orthorhombic Sc3Mg2Au in Cmmm; ML-DFT (r2SCAN); interband ε2 (1.25 eV) 23
tetragonal Y5Al4Ga4RuRh in P4/mmm; ML-DFT (r2SCAN); interband ε2 (1.25 eV) 25
rhombohedral Ca2Ag in R-3; ML-DFT (r2SCAN); interband ε2 (1.25 eV) 19
Sm2Pt9Al3 in C2/c; ML-DFT (r2SCAN); interband ε2 (1.25 eV) 33